ML-r2SCAN predicts that Ti$_5$Si (space group No. 155) has a Young's modulus of 140 GPa.
ML-r2SCAN predicts that Al4ON (space group P-42m) has a Young's modulus of 147 GPa.